| compound | space group | system | functional | result |
|---|---|---|---|---|
| C13H19SiO3 | P-1 | - | ML-HSE06 | predicted E<sub>gap</sub> 3.92 eV |
| Zn<sub>2</sub>SiO<sub>4</sub> | P-3 | - | ML-r²SCAN | ε(0) 6.9 |
| Ag<sub>3</sub>Sb | Pmmn | (031) face | ML-r²SCAN | E<sub>vac</sub> − E<sub>F</sub> 4.46 eV |
| Al(111)/monolayer Bi<sub>2</sub>Se<sub>3</sub> contact | - | - | ML-r2SCAN+rVV10 | unrelaxed work of adhesion 0.49 J/m^2 |